Properties predicted by machine learning (not first-principles results).

ML-r2SCAN+U+rVV10 run on Cl2I4K2Pu (C2/m, monoclinic) finished: estimated electronic band gap = 0.79 eV
ML-DFT-r2SCAN run on intermetallic La2Mg12In7 (P-3, trigonal) finished: estimated electronic band gap = 0.00 eV